Machine-learning estimates for real and hypothetical materials

ML-r2SCAN+rVV10 with HSE06 band edges run on tetragonal InMg2AgTe4 (I-42m), Si_Te center, optimal growth conditions for forming the defect (remark: further charges may be stable) finished: defect formation energy with E_F halfway between the VBM and CBM = 3.26 eV
an ML model of the study of a defect (r2SCAN+rVV10, against HSE06's band edges) run on monoclinic Na2P2S6 (P2_1/m), F_S center (remark: further charges may be stable) finished: E_form (mid-gap Fermi level, growth conditions favoring the defect) = 1.27 eV
an ML model of the study of a defect (r2SCAN, against HSE06's band edges, with one trapped carrier's self-interaction removed) run on tetragonal VLaO4 (I4_1/amd), Ta_V center (remark: further charges may be stable) finished: E_form (mid-gap Fermi level, growth conditions favoring the defect) = 0.60 eV
ML-r2SCAN+rVV10 with HSE06 band edges run on triclinic Pb8Se7S (P-1), Se_i center, optimal growth conditions for forming the defect (remark: further charges may be stable) finished: defect formation energy with E_F halfway between the VBM and CBM = 1.32 eV
ML-r2SCAN+rVV10 with HSE06 band edges run on Sr2GeSe4 (Ama2), La on Sr's site, in the growth that favours it most (remark: further charges may be stable) finished: defect formation energy with E_F halfway between the VBM and CBM = 0.22 eV
ML-r2SCAN with HSE06 band edges run on MgGaAlS4 (Imma), S on Mg's site, in the growth that favours it most (remark: further charges may be stable) finished: defect formation energy with E_F halfway between the VBM and CBM = 1.81 eV
ML-r2SCAN+rVV10 with HSE06 band edges run on monoclinic Ga2Se5 (Cm), O_Se center, optimal growth conditions for forming the defect (remark: further charges may be stable) finished: defect formation energy with E_F halfway between the VBM and CBM = 0.90 eV
ML-r2SCAN with HSE06 band edges run on orthorhombic Zr3GeO8 (Cmc2_1), Ni_Zr center, optimal growth conditions for forming the defect (remark: further charges may be stable) finished: defect formation energy with E_F halfway between the VBM and CBM = 0.83 eV
ML-r2SCAN with HSE06 band edges run on orthorhombic Bi2Ca2O5 (Ima2), Cr_Bi center, optimal growth conditions for forming the defect (remark: further charges may be stable) finished: defect formation energy with E_F halfway between the VBM and CBM = 1.27 eV
ML-r2SCAN with HSE06 band edges run on cubic BiCa3N (Pm-3m), Na_i center, optimal growth conditions for forming the defect (remark: further charges may be stable) finished: defect formation energy with E_F halfway between the VBM and CBM = 2.08 eV
an ML model of the study of a defect (r2SCAN, against HSE06's band edges) run on Ag2Al2Se3S (C2), Be on Al's site (remark: further charges may be stable) finished: E_form (mid-gap Fermi level, growth conditions favoring the defect) = 0.30 eV
ML-r2SCAN with HSE06 band edges run on hexagonal Al2CuAgO4 (P-6m2), Va_Cu center, optimal growth conditions for forming the defect (remark: further charges may be stable) finished: defect formation energy with E_F halfway between the VBM and CBM = 0.45 eV
ML-r2SCAN+rVV10 with HSE06 band edges run on rhombohedral CdMgTeSe (R3m), Tb_Cd center, optimal growth conditions for forming the defect (remark: further charges may be stable) finished: defect formation energy with E_F halfway between the VBM and CBM = 1.28 eV
an ML model of the study of a defect (r2SCAN, against HSE06's band edges) run on Ca2Cd2As2Se (R-3m), interstitial Be (remark: further charges may be stable) finished: E_form (mid-gap Fermi level, growth conditions favoring the defect) = 2.11 eV
ML-r2SCAN+rVV10 with HSE06 band edges run on monoclinic LaCsGeS4 (P2_1/m), As_S center, optimal growth conditions for forming the defect (remark: further charges may be stable) finished: defect formation energy with E_F halfway between the VBM and CBM = 1.45 eV
ML-r2SCAN with HSE06 band edges run on monoclinic CdAg2GeS4 (Pc), Ag_Cd center, optimal growth conditions for forming the defect (remark: further charges may be stable) finished: defect formation energy with E_F halfway between the VBM and CBM = 0.14 eV
ML-r2SCAN+rVV10 with HSE06 band edges run on cubic AlInMgS4 (I2_13), Sc_S center, optimal growth conditions for forming the defect (remark: further charges may be stable) finished: defect formation energy with E_F halfway between the VBM and CBM = 3.32 eV
ML-r2SCAN+rVV10 with HSE06 band edges run on orthorhombic VK2SbSe2S3 (Pnma), Va_K center, optimal growth conditions for forming the defect (remark: further charges may be stable) finished: defect formation energy with E_F halfway between the VBM and CBM = 0.66 eV
ML-r2SCAN with HSE06 band edges run on orthorhombic TaZn2N3 (Cmc2_1), H_i center, optimal growth conditions for forming the defect (remark: further charges may be stable) finished: defect formation energy with E_F halfway between the VBM and CBM = 1.02 eV
ML-r2SCAN with HSE06 band edges run on stannite SnHgCu2S4, Li_Hg center, optimal growth conditions for forming the defect (remark: further charges may be stable) finished: defect formation energy with E_F halfway between the VBM and CBM = 0.32 eV
ML-r2SCAN with HSE06 band edges run on Ba2VP4 (I-42d), La on Ba's site, in the growth that favours it most (remark: further charges may be stable) finished: defect formation energy with E_F halfway between the VBM and CBM = 0.27 eV
ML-r2SCAN with HSE06 band edges run on tetragonal GaZn2AgSe4 (I-42m), N_Se center, optimal growth conditions for forming the defect (remark: further charges may be stable) finished: defect formation energy with E_F halfway between the VBM and CBM = 2.70 eV
ML-r2SCAN+rVV10 with HSE06 band edges run on tetragonal AlZn2AgTe4 (I-42m), Mg_Al center, optimal growth conditions for forming the defect (remark: further charges may be stable) finished: defect formation energy with E_F halfway between the VBM and CBM = 0.04 eV
an ML model of the study of a defect (r2SCAN, against HSE06's band edges) run on Lu3AlO6 (R-3), interstitial H (remark: further charges may be stable) finished: E_form (mid-gap Fermi level, growth conditions favoring the defect) = 1.44 eV
ML-r2SCAN+rVV10 with HSE06 band edges run on monoclinic Al2GaCuS5 (C2), Va_Al center, optimal growth conditions for forming the defect (remark: further charges may be stable) finished: defect formation energy with E_F halfway between the VBM and CBM = 1.23 eV
ML-r2SCAN+rVV10 with HSE06 band edges run on cubic ZnCd3S4 (P-43m), Rb_Zn center, optimal growth conditions for forming the defect (remark: further charges may be stable) finished: defect formation energy with E_F halfway between the VBM and CBM = 2.53 eV
ML-r2SCAN with HSE06 band edges run on tetragonal HfBaN2 (P4/nmm), C_N center, optimal growth conditions for forming the defect (remark: further charges may be stable) finished: defect formation energy with E_F halfway between the VBM and CBM = 1.67 eV
ML-r2SCAN with HSE06 band edges run on BP4O7N3 (Cc), N vacancy, in the growth that favours it most (remark: further charges may be stable) finished: defect formation energy with E_F halfway between the VBM and CBM = 2.62 eV
ML-r2SCAN with HSE06 band edges run on tetragonal SnZr3O8 (I-42m), Ru_Zr center, optimal growth conditions for forming the defect (remark: further charges may be stable) finished: defect formation energy with E_F halfway between the VBM and CBM = 1.14 eV
ML-r2SCAN+rVV10 with HSE06 band edges run on hexagonal CdRbSb (P6_3/mmc), S_Sb center, optimal growth conditions for forming the defect (remark: further charges may be stable) finished: defect formation energy with E_F halfway between the VBM and CBM = 1.16 eV
an ML model of the study of a defect (r2SCAN, against HSE06's band edges, with one trapped carrier's self-interaction removed) run on monoclinic AlCeBO5 (C2/c), H_i center (remark: further charges may be stable) finished: E_form (mid-gap Fermi level, growth conditions favoring the defect) = 0.05 eV
ML-r2SCAN+rVV10 with HSE06 band edges run on monoclinic AgLaCaTe3 (P2_1/m), H_i center, optimal growth conditions for forming the defect (remark: further charges may be stable) finished: defect formation energy with E_F halfway between the VBM and CBM = 1.75 eV